Estimates for ideal, clean interfaces

Task: estimate the surrogate r2SCAN+rVV10 result for Fm-3m Pt(111) on Pm-3n V3Si(100).
Answer: ideal work of separation 5.4 J/m^2

Q: What does surrogate r2SCAN+rVV10 give for orthorhombic YGe₃(010) on top of face-centered cubic Pb(100)?
A: The ideal work of separation is 1.5 J/m^2.

Q: What does surrogate r2SCAN+rVV10 give for tetragonal AcOCl(001) on top of tetragonal GeO₂(100)?
A: The ideal work of separation is 0.9 J/m^2.

Q: What does surrogate r2SCAN+rVV10 give for cubic MgAg(100) on top of face-centered cubic Au(110)?
A: The ideal work of separation is 2.9 J/m^2.

Task: estimate the surrogate r2SCAN+rVV10 result for tetragonal TiAlN₂(001) [rock salt (100)] on top of NaCl-type InTe(100).
Answer: ideal work of separation 1.3 J/m^2

Q: What does surrogate r2SCAN+rVV10 give for B2 NdCd(110) on top of full-Heusler Co₂FeAl(100)?
A: The ideal work of separation is 3.2 J/m^2.

Q: What does surrogate r2SCAN+rVV10 give for the Sc-ended ScB₂(0001) (aluminium diboride structure)–Os(0001) interface (remark: this method has passed no lab check, and failed one on pairs that react)?
A: The ideal work of separation is 4.7 J/m^2.

Task: estimate the surrogate r2SCAN+rVV10 result for orthorhombic Si₂N₂O(100) on top of monoclinic Ta₂O₅(100).
Answer: ideal work of separation 3 J/m^2

Task: estimate the surrogate r2SCAN+rVV10 result for A15 W(100) on top of tetragonal YB₄(001).
Answer: ideal work of separation 5.2 J/m^2

Q: What does surrogate r2SCAN+rVV10 give for Immm RbO(011) on R-3 ZnSnF6(01-12)?
A: The ideal work of separation is 0.6 J/m^2.

Task: estimate the surrogate r2SCAN+rVV10 result for hexagonal Ti₂InN(0001) on top of cubic NaCl(100) (remark: this method failed a lab check: work of separation).
Answer: ideal work of separation 0.5 J/m^2

Q: What does surrogate r2SCAN+rVV10 give for hexagonal WN(101̄2) on top of cubic Ca(111)?
A: The ideal work of separation is 2.5 J/m^2.

Q: What does surrogate r2SCAN+rVV10 give for orthorhombic NiSi(111) on top of orthorhombic Pt₃Ge₂(100)?
A: The ideal work of separation is 3.5 J/m^2.

Task: estimate the surrogate r2SCAN+rVV10 result for rhombohedral KLuS₂(101̄4) on top of cubic PbF₂(110).
Answer: ideal work of separation 0.8 J/m^2

Task: estimate the surrogate r2SCAN+rVV10 result for monoclinic Co₂Al₉(101) on top of cubic RuAl(111).
Answer: ideal work of separation 5 J/m^2

Task: estimate the surrogate r2SCAN+rVV10 result for tetragonal La₂O₂Te(103) on top of tetragonal CdAs₂(100).
Answer: ideal work of separation 0.7 J/m^2

Q: What does surrogate r2SCAN+rVV10 give for B2 PrCd(100) on top of tetragonal Hf₂Ge(112)?
A: The ideal work of separation is 2.7 J/m^2.

Q: What does surrogate r2SCAN+rVV10 give for Pm-3m Ni3Ge(100) on I4/mmm HfH2(112)?
A: The ideal work of separation is 3.8 J/m^2.

Task: estimate the surrogate r2SCAN+rVV10 result for Fd-3m YNi2(100) on Cmcm NaAlF4(010) (remark: this method failed a lab check: work of separation).
Answer: ideal work of separation 0.4 J/m^2

Q: What does surrogate r2SCAN+rVV10 give for δ-TaNi₃(001) on top of 3C-Ag(100)?
A: The ideal work of separation is 2.7 J/m^2.

Q: What does surrogate r2SCAN+rVV10 give for Cc Cu2GeS3(010) on R-3m CaCN2(01-12)?
A: The ideal work of separation is 1 J/m^2.

Task: estimate the surrogate r2SCAN+rVV10 result for zircon GdVO₄(110) on top of orthorhombic YAlO₃(110).
Answer: ideal work of separation 1.6 J/m^2

Q: What does surrogate r2SCAN+rVV10 give for hexagonal Tm(0001) on top of tetragonal Cs₂HgO₂(110) (remark: this method failed a lab check: work of separation)?
A: The ideal work of separation is 2.6 J/m^2.

Task: estimate the surrogate r2SCAN+rVV10 result for tetragonal PbF₄(001) on top of orthorhombic Zn₂SnO₄(001) [spinel (100)].
Answer: ideal work of separation 1 J/m^2

Q: What does surrogate r2SCAN+rVV10 give for orthorhombic CaAg(010) on top of orthorhombic BaCu₂S₂(001) (remark: this method failed a lab check: work of separation)?
A: The ideal work of separation is 1.9 J/m^2.

Q: What does surrogate r2SCAN+rVV10 give for cubic Laves phase YRh₂(100) on top of tetragonal NbP(001)?
A: The ideal work of separation is 4 J/m^2.

Task: estimate the surrogate r2SCAN+rVV10 result for In(101) on Y-ended YB2(11−21) (aluminium diboride structure) (remark: this method has passed no lab check, and failed one on pairs that react).
Answer: ideal work of separation 1.8 J/m^2

Q: What does surrogate r2SCAN+rVV10 give for cubic Ir(100) on top of β-Mn-type Mo₃Al₂C(100)?
A: The ideal work of separation is 5.3 J/m^2.

Q: What does surrogate r2SCAN+rVV10 give for R-3c Zr3O(10-11) on P63/mcm Zr5Al3C(10-11)?
A: The ideal work of separation is 3.2 J/m^2.

Q: What does surrogate r2SCAN+rVV10 give for face-centered cubic Pd(110) on top of orthorhombic La₄O₄Se₃(100) (remark: this method failed a lab check: work of separation)?
A: The ideal work of separation is 1.4 J/m^2.

Q: What does surrogate r2SCAN+rVV10 give for hexagonal Nb₄AlC₃(0001) on top of hexagonal YCuO₂(112̄0) (remark: this method failed a lab check: work of separation)?
A: The ideal work of separation is 1.8 J/m^2.

Q: What does surrogate r2SCAN+rVV10 give for tetragonal CdSiAs₂(101) on top of B1 LiH(100)?
A: The ideal work of separation is 0.3 J/m^2.